Estimates, from a fitted model

For each compound: ML-estimated bandgap [eV]; ML-estimated Debye temperature Θ_D [K]; ML-estimated enthalpy of formation [eV per atom]
CsRb2PSe4, 2.64 130 -1.07
Ba2ScAl0.9Ga0.1Se5, 2.32 232 -1.91
Sn1.33Ge0.67Se4 (P42/mnm), 1.50 183 -0.40
SnMnS3, 1.54 259 -0.73
Hf1.47Ti0.53O4, 3.68 476 -3.65
HgKSbSe3, 1.70 137 -0.56
SiPbS3, 2.63 214 -0.73
K9.2Cs0.8Zn4Ge4S17, 3.32 231 -1.14
Sr0.96Ba0.04ZrO3, 5.54 542 -3.67
NaSi2Se4, 2.69 182 -0.77
Mg3LaP3, 1.12 398 -1.06
Sn3FeK2Se8, 1.48 159 -0.68
GeSb, 0.63 218 -0.02
Ag2SiAs2S6, 2.26 204 -0.35
SmTe3Ag3, 0.64 161 -0.66
Y2MnZnSe6, 1.48 229 -1.44
Zn1.1Al0.072Ga1.728Ge0.1O4, 4.56 528 -2.19
NaInS1.79Se0.21, 2.83 281 -1.07
Li2SF6, 5.72 337 -2.31
Li2RbSb, 1.42 222 -0.62
CeKS4, 2.06 251 -1.54
tetragonal Tl0.08K0.92Ag7S4 (P4/n), 1.04 166 -0.29
Ga0.37Co1.63O3, 1.66 547 -1.42
Ge2SbAlTe5, 0.72 180 -0.29
ZnCs2O2, 3.82 180 -1.55
Re2Cu8.1Ni0.9Al6O22, 2.03 430 -1.98
ZrS1.6O0.4, 2.22 318 -2.17
In3AgSb2Te2, 0.28 179 -0.23
Sr10Ge16Nd6O51, 4.66 413 -2.73
Bi6Mn3As2Se15, 0.57 171 -0.39
Sc4Sr3Cs12B6S24, 2.91 195 -1.54
In2Ir4BaSi4, 0.34 305 -0.68